# Learned estimates of DFT results for possibly hypothetical materials

With ML-r2SCAN with HSE06 band edges, we obtain for V on Ca's site in AuCaVO4 (space group Cmcm) (remark: further charges may be stable) a (0/+) defect level above the top of the valence band of 1.48 eV. With ML-r2SCAN+rVV10, we obtain for BL CuTe2Cl (remark: this method failed a lab check) a separation energy per unit area of 0.329 J/m2. With ML-r2SCAN+rVV10, we obtain for 1L platinum diselenide supported on osmium(10-10) an unrelaxed interfacial cleavage energy of 2.44 J/m2. With ML-r2SCAN, we obtain for an Au3Mo gate on hafnium silicate, interfacial oxygen 2 nm⁻² (remark: a learned potential made the glass) a work of separation with slabs frozen at the interface geometry of 1.08 J/m2. With ML-r2SCAN+rVV10 with HSE06 band edges, we obtain for hexagonal Mo2GaC(0001) on a tin selenide (010) (Cmcm) substrate (remark: this method failed a lab check) a Schottky barrier Φ_n of -0.11 eV. Calculations on the (211) surface of Mn (space group Im-3m) with ML-r2SCAN yield an energy of adsorption of OH (r²SCAN meta-GGA) of -1.41 eV. With ML-r2SCAN+rVV10, we obtain for In3Sb4Sc(100) surface (space group P-43m, no. 215) (from the bulk band edges) a VBM depth below vacuum of 4.79 eV. Calculations on 1L molybdenum ditelluride supported on iron(110) with ML-r2SCAN+rVV10 yield an unrelaxed interfacial cleavage energy of 1.43 J/m2.